# Predictions of a model fitted to DFT for possibly hypothetical materials (not first-principles results)

Q: What does ML-r2SCAN+rVV10 give for Bi2ZnK3Cs [P63/mmc]?
A: The G-modulus is 7 GPa.

Q: What does ML-r2SCAN+rVV10 give for AuYSrTe3 [Cmcm]?
A: The G-modulus is 17 GPa.

Q: What does ML-DFT (r2SCAN) give for Ga2Au8Mg [P-1]?
A: The G-modulus is 21 GPa.

Task: estimate the ML-r2SCAN+rVV10 result for Li2PaSe3 [Immm].
Answer: G-modulus 29 GPa

Q: What does ML-DFT (r2SCAN) give for Ti19N20 [Pmmm]?
A: The G-modulus is 197 GPa.

Task: estimate the ML-DFT (r2SCAN) result for C12H9CoO4 [Cc].
Answer: G-modulus 7 GPa

Task: estimate the ML-DFT (r2SCAN) result for La8Ge3Se5 [R-3m].
Answer: G-modulus 39 GPa

Task: estimate the ML-r2SCAN+rVV10 result for KNa5AlAs3 [P21/c].
Answer: G-modulus 15 GPa

Q: What does ML-DFT (r2SCAN) give for LaSc3Si4Pt4Pb8 [Imm2]?
A: The G-modulus is 37 GPa.

Q: What does ML-r2SCAN+rVV10 give for Ca4La3Mg8In10Rh5 [P-6m2]?
A: The G-modulus is 26 GPa.

Task: estimate the ML-r2SCAN+rVV10 result for YCa4Na3Te7As2 [I4/m].
Answer: G-modulus 20 GPa

Q: What does ML-DFT (r2SCAN) give for Ni2Co2Fe3In2 [I4/mmm]?
A: The G-modulus is 56 GPa.